Crystal & Space group & Functional & Result \\
\hline
Al3IrGe4 & I4cm & ML-r2SCAN & ε″ (interband, 2 eV) 25.1 \\
Ba2Pd6AuBi & R-3 & ML-r2SCAN & spectral reflectance R(λ) at 450 nm 50.2 % \\
TlYS2 & Fd-3m & ML-HSE06+D3 & atomic volume 24.7 A^3/atom \\
Sb2SO2 & R-3m & ML-r2SCAN+rVV10 & hole density-of-states effective mass 1.93 m0 \\